# A fitted model's guesses for known or invented materials (not simulated directly)

monolayer SnS on TiTe2 was studied in ML-r²SCAN+rVV10, where its unrelaxed work of separation equals 0.33 J/m². the (110) cubic Lu₉Si₁₀W₃N₈ surface (space group I4̄3m, No. 217) was studied in ML-PBEsol, where its work function equals 3.64 eV. SrO₂(001) (I4/mmm) covered by RuS₂(100) (Pa3̄) was studied in ML-r²SCAN+rVV10 with HSE06 band edges, where its valence offset (film less substrate) equals 0.42 eV. Within ML-r²SCAN+rVV10, ThGe(100) (Fm3̄m)/Cu₂HgSiTe₄(001) (I4̄2m) (remark: this method failed a lab check) is found to have a work of separation of 1.11 J/m². Substitutional F on the O site in cubic barium monoxide (space group Fm3̄m, No. 225) was studied in ML-HSE06 (remark: further charges may be stable), where its transition level above valence band (+1/0) equals 3.37 eV. crystalline Au3Cr on amorphous ZrO2 was studied in ML-r²SCAN (remark: a learned potential made the glass), where its unrelaxed work of separation equals 1.24 J/m². two-layer In₂Ge₄O₁₁ was studied in ML-r²SCAN+rVV10 (remark: this method failed a lab check), where its work of separation equals 0.408 J/m². PbZr₀.₅Ti₀.₅O₃/LaSc₀.₅In₀.₅O₃, pseudomorphic on KTaO₃(001) was studied in an ML model of a dielectric-dependent hybrid+SOC (remark: this method failed a lab check), where its hole barrier from the first layer into the second equals 0.97 eV. Within ML-r²SCAN, TlH3F4 (space group R-3c) is found to have an estimated band gap of 5.51 eV. 4H-SiC with an a-Hf₀.₈Dy₀.₂O₁.₆ overlayer was studied in ML-r²SCAN with hybrid band edges (remark: a learned potential made the glass; this method failed a lab check; 4f levels left out), where its electron barrier equals 0.59 eV. Within ML-r²SCAN, crystalline Ti₃HfC₄ on a-SiO₂ (remark: a learned potential made the glass) is found to have a unrelaxed work of separation of 0.93 J/m². cubic BaAlZn₅Rh₂ (space group Fm3̄m, No. 225) was studied in ML-r²SCAN, where its mean linear thermal expansion at 300 K equals 14.2 ppm/K. FeTi2TaO8 (space group C2/m) was studied in ML-r²SCAN+U (remark: without LO-TO splitting), where its top optical phonon equals 838 cm⁻¹. glassy (Al₀.₈₅Sc₀.₁₅)₂O₃ was studied in an ML model of a learned potential, where its density equals 3.08 g/cm³. A dilute Pd solute in Sn (space group I41/amd) was studied in ML-r²SCAN, where its heat of solution from its element equals -0.49 eV. Within ML-r²SCAN, from the Fermi surface, tetragonal Au₃MoC₄ (space group I4₁/acd, No. 142) is found to have a mean plasma frequency of 4.05 eV.